Q: What does ML-DFT (r2SCAN) give for the (101) surface plane of Fe5 Hf6 Mn1 (Immm)?
A: The work function is 3.7 eV.

Q: What does ML-DFT (r2SCAN) give for the (10-12) surface of Ta3SiN2 (P63/mmc)?
A: The work function is 4.1 eV.

Q: What does ML-r2SCAN+rVV10 give for the (001) surface plane of LaTe3 (lanthanum tritelluride) (P21/m)?
A: The work function is 5.6 eV.

Task: estimate the ML-DFT (r2SCAN) result for the (131) surface plane of Hf5 Nb1 O6 (C2/m).
Answer: work function 2.8 eV

Q: What does ML-DFT (r2SCAN) give for the (310) surface plane of Hf3 Pd1 (Pm-3n)?
A: The work function is 3.7 eV.

Task: estimate the ML-DFT (r2SCAN) result for the (0001) surface of KCo12C6O6 (P-31m).
Answer: work function 1.8 eV

Q: What does ML-DFT (r2SCAN) give for the (103) surface of Y3Pd4Si4 (Immm)?
A: The work function is 3.8 eV.

Q: What does ML-DFT (r2SCAN) give for the (0001) surface plane of In1 Pd8 Sr3 (R3m)?
A: The work function is 2.9 eV.

Q: What does ML-DFT (r2SCAN) give for the (10-1) surface plane of Al2 B2 Fe3 (P2/m)?
A: The work function is 4.4 eV.

Task: estimate the ML-DFT (r2SCAN) result for the (001) surface plane of N2 P1 Zr4 (Cmcm).
Answer: work function 3.5 eV

Task: estimate the ML-DFT (r2SCAN) result for the (010) surface of Ta12Nb6Al3Ni2Au (Pm).
Answer: work function 4.3 eV

Task: estimate the ML-DFT (r2SCAN) result for the (301) surface plane of La2 Pd2 Y1 (P4/mbm).
Answer: work function 2.9 eV